Estimates, from a fitted model

Columns: ML-estimated Young's modulus E [GPa]; ML-estimated formation enthalpy [eV/at.]; ML-estimated atomic volume [Å³]
InPd3: 143 -0.48 15.71
La₀.₈Ho₂.₂NbO₇: 192 -3.65 13.57
ZrN₈C₇ (R3̄m): 52 0.10 15.45
Gd₂MgSi₂: 133 -0.74 22.1
CeHf3ScSb6O24: 195 -2.54 12.60
Nb₀.₂₄₉Mo₀.₇₉₀₉Ni₀.₀₁₆₁Co₁.₉₄₄: 295 -0.07 12.37
As₈Ru: 133 -0.17 19.76
Cr₀.₉₈Cu₀.₀₂B₄: 551 -0.29 7.42
Sm₂Hf₂Se₇: 81 -1.79 24.7
AgH2C4O4: 25.3 -0.53 11.00
Ta₀.₃₃Fe₀.₃₃₇₅Co₀.₁₁₂₅Al₀.₂₂: 263 -0.32 13.86
VFe₁.₀₆₇Ru₀.₀₃₃Sb: 150 -0.22 16.18
Co₀.₄₉Au₀.₅₁: 144 0.10 14.15
Zr₆V₄C₇N₃: 394 -1.08 11.41
MnCdGe: 97 -0.07 18.13
TaAlNi: 202 -0.44 14.46
Tm₆BiPO₁₃: 160 -3.41 13.34
Ti₆V₄Zr₇N₃: 178 -0.71 16.45
Pr₀.₈₉Y₀.₁₁: 39.6 -0.07 34.3
CeHfV: 64 -0.04 23.0
SiC₀.₉₉B₀.₀₁ (F4̄3m): 435 -0.35 10.34
Au₃Sn: 60 -0.10 18.26
Hf0.99Zr0.01C: 448 -1.09 12.78
Zn6InSiCo4: 159 -0.20 13.75